Q: What does ML-r2SCAN+rVV10 with HSE06 band edges give for P2/c InNbO4(110) on P3121 Se(10-10)?
A: The valence-band offset (film minus the substrate) is -2.3 eV.

Task: estimate the ML-r2SCAN+rVV10 result for orthorhombic ZnBe4Se2S3 (space group Cmc2_1, no. 36).
Answer: K_0 88 GPa

Task: estimate the ML-r2SCAN meta-GGA result for orthorhombic HoBiIn2O6 (space group Pmc2_1, no. 26).
Answer: shear modulus G 65 GPa

Q: What does ML-r2SCAN+rVV10 give for triclinic C14H8Cl5F3PS (space group P-1, no. 2)?
A: The valence-band hole effective mass is 8 m₀.

Task: estimate the ML-DFT (PBEsol) result for monoclinic Cr3S4 (space group C2/m, no. 12).
Answer: resistivity ρ at 300 K 102 micro-ohm cm

Task: estimate the ML-r2SCAN meta-GGA result for a (10-2) slab of rhombohedral Li2AuMg2 (space group R-3m, no. 166).
Answer: work function Φ 3.1 eV

Q: What does ML-r2SCAN+rVV10 with HSE06 band edges give for a carbon-for-phosphorus substitution in orthorhombic Sr3P4 (space group Fdd2, no. 43) (remark: further charges may be stable)?
A: The (0/−1) CTL above the VBM is 1.2 eV.

Q: What does ML-r2SCAN meta-GGA give for a-SiO2/SrO_x/a-HfO2 (10.9×10¹⁴ Sr atoms/cm² in the interlayer) (remark: a learned potential made the glass; this method failed a lab check; the HfO2 is largely crystalline)?
A: The ΔV_th is -1.15 V.

Task: estimate the ML-r2SCAN meta-GGA result for Mg3USeP3 (space group R3).
Answer: static ε_r 20

Q: What does ML-r2SCAN+D3 give for a-Ga-Si-Ge-Se-Sb (18 at.% Si, 17 at.% Ge, 10 at.% Se and 6 at.% Sb, balance Ga) (remark: a learned potential made the glass)?
A: The ΔE_f is -0.3 eV per atom.

Task: estimate the ML-r2SCAN+rVV10 result for I4/mcm Mo5Si3(110) on P63/mmc WSe2(0001) (remark: this method failed a lab check).
Answer: interface separation energy 1.0 J/m^2

Task: estimate the ML-r2SCAN+rVV10 result for the titanium nitride (110)/α-In2Se3 monolayer (octahedral indium down) junction.
Answer: unrelaxed work of separation W_sep 3.1 J/m^2

Task: estimate the ML-r2SCAN meta-GGA result for the Lu3Hf–a-HfO2 interface (remark: a learned potential made the glass; this method failed a lab check).
Answer: gate electrode EWF 3.3 eV

Task: estimate the ML-r2SCAN+rVV10 result for Fm-3m CaO(100) on Fm-3m BaF2(110), fit 2 (remark: this method failed a lab check).
Answer: interface separation energy 0.5 J/m^2

Q: What does ML-r2SCAN meta-GGA give for a (11-20) slab of rhombohedral RbSbF6 (rubidium hexafluoroantimonate) (space group R-3, no. 148)?
A: The E_surf is 0.1 J/m^2.

Q: What does ML-r2SCAN+rVV10 give for triclinic CsRbCe2Zn2Te6 (space group P-1, no. 2)?
A: The valence-band hole effective mass is 19 m₀.